Machine-learning estimates, not calculations

- WC-type molybdenum phosphide (10-11)/orthorhombic calcium orthostannate (010) junction: surrogate r²SCAN+rVV10 (remark: this method failed a lab check: work of separation) separation work 2 J/m^2